Machine-learning estimates, not calculations

crystal & theory & W$_{sep}$ [J m⁻²] \\
\hline
Cu$_2$GeTe$_3$ (121)/TiAl (101) junction & ML-predicted r²SCAN+rVV10 & 2 \\
Nb$_3$S$_4$ (11-20)/LaPb$_3$ (100) junction & ML-predicted r²SCAN+rVV10 & 1.25 \\